The numbers that follow are not calculations or measurements: all are machine-learned estimates of what the specified method would give. Some random noise has been added.

Question: For the Mg(0001)/CrB-type YSi(010) stack with a sheet density of 1.2e15 O atoms per cm² between the layers (remark: this method has passed no lab check, and failed one on pairs that react), what is the relaxed film-substrate work of separation in estimated r2SCAN+rVV10? Answer: 1.52 J/m2.
System: In(101) on Nb-ended aluminium diboride-type NbB2(0001) with 6.7e14 O atoms per square centimetre between them (remark: this method has passed no lab check, and failed one on pairs that react); functional: estimated r2SCAN+rVV10; relaxed work of separation (impurity left on the energetically preferred surface): 1.4 J/m2.
The predicted relaxed adhesion energy (work per area to split the interface, minimized over which surface keeps the impurity) for ruthenium diboride-type RuB2(110) coated with Ir(001), with O at 10.2 atoms per nm² at the boundary (remark: this method has passed no lab check, and failed one on pairs that react), using estimated r2SCAN+rVV10, is 1.2 J/m2.
The estimated r2SCAN+rVV10 data give the relaxed adhesion energy (work per area to split the interface, minimized over which surface keeps the impurity) for Sc(0001) in contact with TaN-ended Ta2N(11-21) (ε-Fe2N structure) across an interface containing 5.9 atoms of B per square nanometre (remark: this method has passed no lab check, and failed one on pairs that react) as 3.67 J/m².
[estimated r2SCAN] The relaxed adhesion energy (work per area to split the interface, minimized over which surface keeps the impurity) for the W(110)/CaZrO3(001) (orthorhombic perovskite structure) interface after the addition of 6.5 S atoms per square nanometre (remark: not checked against measurements) is about 0.1 J/m².
The estimated r2SCAN+rVV10 functional places the relaxed work of adhesion for RuAl(110) on CrB-type TaB(111) with a sheet density of 1.4e15 Al atoms per cm² between them (remark: this method has passed no lab check, and failed one on pairs that react) at 3.8 J/m².
In the case of the interface between CoAl(110) and V-ended VB2(0001) (aluminium diboride structure) containing 14.2 atoms of Cr per square nanometre (remark: this method has passed no lab check, and failed one on pairs that react), the work of separation from estimated r2SCAN+rVV10 is 5.0 J/m2.
